Surrogate-model predictions for real and hypothetical materials

compound; space group; system; method; remark; result
Ga4Ni; Im-3m; -; ML-r2SCAN; -; formation energy -0.16 eV/atom
monolayer WS2 on Sc(0001); -; -; ML-r²SCAN+rVV10 with HSE06 band edges; this method failed a lab check; electron barrier 0.62 eV
AuBa2O4; I4/mmm; (103) surface plane; ML-r²SCAN+rVV10; -; surface energy 0.89 J/m2
RbNpO11N3; R-3c; (0001) surface plane, from the bulk band edges; ML-r2SCAN; -; ionization potential 7.01 eV